Estimates for ideal, clean interfaces

Compound, Theory, Remark, Work of separation [J/m²]
tetragonal Zr9S2(001) covered by B2 LiTl(110), surrogate r2SCAN+rVV10, -, 2.15
cubic strontium sulfide (100) covered by body-centered cubic potassium(100), surrogate r2SCAN+rVV10, this method failed a lab check: work of separation, 0.24
cubic barium zirconate (100) covered by tetragonal niobium tetratelluride (100), surrogate r2SCAN+rVV10, this method failed a lab check: work of separation, 0.48
tetragonal molybdenum monoboride (001) covered by tetragonal dihafnium silicide (001), surrogate r2SCAN+rVV10, -, 4.64
cubic Mo3Ge(100) covered by marcasite-type nickel diantimonide (010), surrogate r2SCAN+rVV10, -, 2.62
tetragonal rubidium azide (101) covered by zircon-type thorium silicate (110), surrogate r2SCAN+rVV10, -, 0.8
hexagonal zinc sulfide (10-10) [4H polytype] covered by tetragonal barium triselenide (100), surrogate r2SCAN+rVV10, -, 0.45
B2 HoHg(100) covered by body-centered tetragonal protactinium(110), surrogate r2SCAN+rVV10, -, 2.87
Fm-3m Ag(111) on P213 PtAl(111), surrogate r2SCAN+rVV10, -, 2.37
cobalt(0001) deposited on C54-structured titanium disilicide (010), surrogate r2SCAN+rVV10, "this method has passed no lab check, and failed one on pairs that react", 3.82
cubic thorium mononitride (110) covered by cubic Mo3Ge(100), surrogate r2SCAN+rVV10, -, 3.19
cubic lead titanate (100) covered by cubic praseodymium nitride (100), surrogate r2SCAN+rVV10, -, 1.45
orthorhombic BaSiN2(010) covered by fcc copper(110), surrogate r2SCAN+rVV10, this method failed a lab check: work of separation, 0.6
Pm-3m TiRe(110) on P6/mmm YCu5(0001), surrogate r2SCAN+rVV10, -, 3.94
trigonal magnesium antimonide (0001) covered by tetragonal Th2N2Te(103), surrogate r2SCAN+rVV10, -, 1.12
I4/mcm V5Si3(100) on Pm-3m HfRu(100), surrogate r2SCAN+rVV10, -, 6.07